Rough figures, taken from calculations and perturbed at random.

For a system consisting of Tl_Ge or Tl_Si at the Ge/Si(001) interface (impurity sheet density 1.69×10¹⁴ cm⁻²), the approximate HSE06 hybrid DFT impurity energy in bulk germanium relative to bulk silicon is -0.63 eV.
Method: approximate r²SCAN+rVV10; property: unrelaxed W_sep; structure: 1L WSSe (S side down) contacted by WSi₂(110); value: 0.6 J/m2.
Entry for Ga- or In-site Sn at the In₀.₂₅Ga₀.₇₅As-on-GaAs(001) interface (impurity sheet density 1.56×10¹⁴ cm⁻²): approximate r2SCAN meta-GGA impurity segregation energy (interface minus bulk GaAs) = -0.1 eV.
Here the impurity segregation energy from the bulk for Se for Ge in the film (site 16, with 8 Ti as neighbours) at a contact of amorphous Ti0.50(Si,Ge)0.50 on Si0.5Ge0.5, wide sample 2 is given by approximate r²SCAN (VASP, relaxed) as about -2.59 eV.
Within the approximate r2SCAN meta-GGA approximation, the energy change on moving the impurity from bulk silicon to the interface for Se in place of Si at the interface of GaP on Si(001) (1.69×10¹⁴ per cm²) takes the value about -0.2 eV.
The approximate HSE06 hybrid DFT functional places the metastable (0/+1) CTL below the CBM for a defect pair of a substitutional C impurity at the N site and a substitutional Al impurity at the Si site in orthorhombic Si₂N₂O (disilicon dinitride oxide) (Cmc2₁) at about 6.03 eV.
